Machine-learning estimates, not calculations

Calculations on Au interstitial in the -1 charge state in GaN (wurtzite) with ML-HSE06 yield a migration enthalpy of 0.84 eV. Calculations on mobile interstitial Cu carrying total charge -1 in C (diamond-cubic) with ML-HSE06 yield a migration enthalpy of 4.49 eV. With ML-predicted r2SCAN, we obtain for W on the Ti site paired with a Ti vacancy in rock-salt TiC a migration barrier of 5.55 eV. Calculations on Cr(i)(+1) in Hf0.5Zr0.5O2 in hafnia's polar orthorhombic form, with Hf and Zr in alternate (001) planes with ML-HSE06 yield a hopping barrier for long-range diffusion of 2.2 eV.